Neural-network predictions for real and hypothetical materials (not calculations)

AgZn₂AlSe₄ (space group I4̄2m, no. 121), Zn_Al defect by ML-HSE06 (remark: further charges may be stable) => (0/1-) defect level above the top of the valence band 0.20 eV
amorphous Ti74W16Sr10 oxide by ML-r2SCAN (remark: a learned potential made the glass) => total dielectric constant (electronic + ionic) 24.6
Na6CdBr8 (space group Fm-3m) by ML-HSE06 => predicted bandgap energy 4.59 eV
tetragonal TiIr (100) surface by ML-r2SCAN => work function φ 4.25 eV
Sn(100)/single-layer MoTe₂ by ML-r2SCAN+rVV10 => unrelaxed work of separation W_sep 0.42 J m-2
calcium magnesium dioxide (space group C2/m, no. 12), migration of the oxygen vacancy, ion charge: -2, path: the easiest by ML-r2SCAN+U+rVV10 on a learned potential's paths => Em 1.28 eV
melt-quenched amorphous 91.3SrO-8.7Nb₂O₅ (mol%) by ML-r2SCAN with HSE06's shift (remark: a learned potential made the glass; this method failed a lab check) => predicted band gap energy by the Tauc method 4.22 eV
Tl2Mn(IO3)6 (space group R-3) by ML-r2SCAN => CBM effective mass 2.67 m0
Hg₀.₂₅Cd₀.₆₈₇₅Mg₀.₀₆₂₅Te/ZnTe heterostructure grown on InAs(110) by ML-HSE06+SOC (remark: this method failed a lab check) => valence band offset Ev(Hg₀.₂₅Cd₀.₆₈₇₅Mg₀.₀₆₂₅Te) − Ev(ZnTe) 0.39 eV
V₂Co₄Ni₃ (001) surface (space group C2/m, no. 12) by ML-r2SCAN => surface energy σ 2.53 J m-2
GaSb(001) with a TiAl overlayer by ML-r2SCAN => interface energy E_int 0.73 J m-2
LiBaB₉O₁₅ (space group R3c, no. 161) by ML-r2SCANh => static dielectric constant ε0 4.84
KUSbO₆ (space group Ima2, no. 46) by ML-HSE06 with spin-orbit coupling => predicted bandgap energy 3.76 eV
CdSe(101̄0) with an YPt₃ overlayer by ML-r2SCAN => interface energy E_int 0.27 J m-2
potassium monouranate (space group I4/mmm, no. 139), Ba_K defect, in the growth that favours it most by ML-r2SCAN with HSE06 band edges (remark: further charges may be stable) => formation energy with the Fermi level at midgap -0.64 eV
InAl₃N₄ (space group P3m1, no. 156), O_N defect by ML-HSE06 (remark: further charges may be stable) => (1+/0) defect level above the top of the valence band 2.98 eV
SrCa2WO6 (space group P3) by ML-HSE06 with spin-orbit coupling where it matters, over all directions => CBM effective mass 2.73 m0
melt-quenched amorphous Sb₃₇Al₉S₃₉Se₁₅ by ML-r2SCAN+rVV10 (remark: a learned potential made the glass) => modulus of elasticity 24.0 GPa
tetragonal SnF₄(001)/cubic BP(110) interface by ML-r2SCAN+rVV10 with HSE06 band edges => valence band offset Ev(SnF₄) − Ev(BP) -4.59 eV
KAlPoO₄ (space group P6₃, no. 173) by ML-HSE06 => optical dielectric constant 2.91
Pt₅TlGa (space group P4/mmm, no. 123) by ML-r2SCAN => electrical resistivity at 300 K 21.1 μΩ·cm
Sr₄HfMg₃ZnS₁₀ (space group P1̄, no. 2) by ML-r2SCAN => bulk elastic modulus 59 GPa
Cu₂MnGeTe₄ (space group Pc, no. 7), temperature: 300 by ML-r2SCAN => isotopically pure average lattice thermal conductivity at 300 K (r2SCAN, BTE) 4.5 W/mK
Ti₂WGa (211) surface (space group Fm3̄m, no. 225) by ML-r2SCAN => work function φ 3.92 eV
SiO₂/HfO₂ (amorphous, oxide dipole layer with Cs/Ta = 75/25) by ML-r2SCAN (remark: a learned potential made the glass; this method failed a lab check; the HfO2 is largely crystalline) => gate threshold voltage shift -1.679 V
K₆Cs₂MnMo₆O₂₄·12H₂O (space group R3̄m, no. 166) by ML-r2SCAN+U+rVV10 => bulk elastic modulus 27.9 GPa
KEuCr₂O₈ (111̄) surface (space group C2/m, no. 12), from the bulk band edges by ML-r2SCAN => ionisation energy 7.35 eV
hexagonal Ti(0001) on a wurtz-stannite Cu₂MgSiSe₄(010) substrate by ML-r2SCAN+rVV10 with HSE06 band edges (remark: this method failed a lab check) => Schottky barrier Φn 0.99 eV
VSe₂/single-layer SnSe by ML-r2SCAN+rVV10 with HSE06 band edges (remark: this method failed a lab check) => Schottky barrier Φn 1.46 eV
melt-quenched amorphous 62.5SrO-13.6Al₂O₃-23.9SiO₂ (mol%) by ML-HSE06 (remark: a learned potential made the glass) => predicted Eg (with band tails) 4.83 eV
Zn₂Sb₃N₃O₅ (space group C2/m, no. 12) by ML-r2SCAN, quasi-harmonic to first order => mean linear thermal expansion coefficient at 300 K from r2SCAN 6.0 ppm/K
melt-quenched amorphous 88.7B₂O₃-11.3HfO₂ (mol%) by ML-r2SCAN+rVV10 (remark: a learned potential made the glass) => ΔE_form -2.65 eV/atom